Machine-learning estimates for real and hypothetical materials (not calculations)

## lanthanum calcium rhodium silicide (LaCaRhSi) (space group R3m, no. 160)
ML-r2SCAN+rVV10 results
min. plasma freq.: 1.97 eV

## Ta4Co5Al intermetallic (space group P4/mmm, no. 123)
ML-r²SCAN results
min. plasma freq.: 2.70 eV